Estimates, from a fitted model

# ML-estimated room-temperature thermal conductivity [W/(m K)]; ML-estimated Debye temperature [K]; ML-estimated Young's modulus [gigapascals]; ML-estimated average volume per atom [Å³]
niobium cobalt silicide NbCoSi is 10.8 560 331 13.44
MgAl2Ni is 55 460 131 15.56
Na0.86Li0.3In1.18Sb0.66O4 is 3.34 440 139 12.02
strontium gadolinium bismuth oxide Sr4GdBi3O10 is 1.11 290 87 17.30
Ti3Sb4Ru3 is 4.40 330 168 18.34
PtBr2 is 3.78 120 22.6 27.1
O7Tm2Zr2 is 1.88 510 236 12.87
BiAsS4 is 1.11 200 38.2 23.7
TlHg3As2Br3 is 0.403 120 28.3 28.5
GaNiSn intermetallic (No. 216) is 73 300 117 17.19
rubidium nickel lead sulfide Rb4Ni6PbS9 is 1.25 210 38.1 22.6
Gd0.01O4Sm0.99V is 7.4 410 127 14.02
Cs2IrO3 is 1.48 180 44.3 21.3
MnAsSe3 is 3.41 190 43.9 23.8
thulium nickel germanide Tm6Ni2Ge is 2.27 210 77 23.3
SrCeGe3S9 is 0.87 260 49.3 23.9